Estimated by a model fitted to DFT

1. diamond cubic Si [Fd-3m, #227], Cr-Fe pair (Crᵢ–Feᵢ): surrogate HSE (remark: shallow levels aren't counted) (1+/0) defect level above the top of the valence band 1.03 eV
2. Si2N2O [Cmc21], Ba on Si's site next to F on O's site: ML-predicted HSE complex binding energy for Ba_Si′ + F_O• ⇌ (Ba_Si–F_O)× (isolated defects minus complex) 2.72 eV